A fitted model's guesses for known or invented materials (not calculations):

## Mn₈FeGe₂Ir in No. 1
ML-DFT (r2SCAN) results
E_form: -0.14 eV per atom

## Sr₆P₂O in No. 14
ML-DFT (r2SCAN) results
E_form: -1.30 eV per atom

## Zn₃Mg₉Tc in No. 12
ML-DFT (r2SCAN) results
E_form: -0.01 eV per atom

## SrCuIn6 in P4/mmm
ML-DFT (r2SCAN) results
E_form: -0.26 eV per atom

## CsGeBi in No. 36
ML-DFT (r2SCAN) results
E_form: -0.28 eV per atom

## RbCu2GeSe2S2 in P3m1
ML-DFT (r2SCAN) results
E_form: -0.54 eV per atom

## Ta2VN5 in P63/mmc
ML-DFT (PBEsol) results
E_form: -0.81 eV per atom

## CuSrBa₃Si₆O₁₇ in No. 40
ML-r²SCAN+U results
E_form: -3.14 eV per atom

## NbTi₂S₆ in No. 194
ML-rev-vdW-DF2 results
E_form: -1.26 eV per atom

## Al3Si in P63/m
ML-r²SCAN+rVV10 results
E_form: 0.16 eV per atom

## HfTi₄ZrKSi₁₀As₂ in No. 59
ML-DFT (r2SCAN) results
E_form: -0.65 eV per atom

## Ta₂Hf₂N₅ in No. 12
ML-r²SCAN+D4 results
E_form: -1.59 eV per atom

## Pb₂SrSb₂ in No. 166
ML-r²SCAN+rVV10 results
E_form: -0.53 eV per atom

## VNb₂O₅ in No. 15
ML-r²SCAN+U results
E_form: -2.66 eV per atom

## LiSbP2O7 in C2
ML-DFT (r2SCAN) results
E_form: -2.15 eV per atom

## NbTlCl₆ in No. 148
ML-r²SCAN+U results
E_form: -1.42 eV per atom

## Sr16ZnNi3Ag12 in P2/m
ML-DFT (r2SCAN) results
E_form: -0.15 eV per atom

## Al2V12InFe in Pmmm
ML-DFT (r2SCAN) results
E_form: -0.08 eV per atom

## Zr2MgIn2 in P4/mbm
ML-DFT (r2SCAN) results
E_form: -0.27 eV per atom

## Ga₂KCsH₈ in No. 148
ML-DFT (r2SCAN) results
E_form: -0.25 eV per atom

## Rb3Pu3Mg3MoCl21 in P-31c
ML-r²SCAN+U results
E_form: -2.18 eV per atom

## Sr₂NaRbBr₆ in No. 146
ML-r²SCAN+rVV10 results
E_form: -2.18 eV per atom

## Tm₅Ca₂S₈ in No. 139
ML-rev-vdW-DF2 results
E_form: -2.22 eV per atom

## AlCuCoV in No. 216
ML-DFT (r2SCAN) results
E_form: -0.22 eV per atom

## Lu₂OF₄ in No. 84
ML-DFT (r2SCAN) results
E_form: -3.92 eV per atom

## GaAuS₂ in No. 7
ML-DFT (r2SCAN) results
E_form: -0.50 eV per atom

## Si₂IrPt₂Au in No. 115
ML-DFT (PBEsol) results
E_form: -0.58 eV per atom

## Mn₄PdY₂ in No. 38
ML-DFT (r2SCAN) results
E_form: -0.26 eV per atom

## Ta₂NiH₇Au₃ in No. 40
ML-DFT (r2SCAN) results
E_form: -0.06 eV per atom

## Cu₂CoYCa in No. 12
ML-DFT (r2SCAN) results
E_form: -0.06 eV per atom

## AlGaZn₂Li₄ in No. 115
ML-DFT (r2SCAN) results
E_form: -0.27 eV per atom

## BaLa₇In₁₄Ge₂Pt₁₆ in No. 147
ML-DFT (r2SCAN) results
E_form: -0.92 eV per atom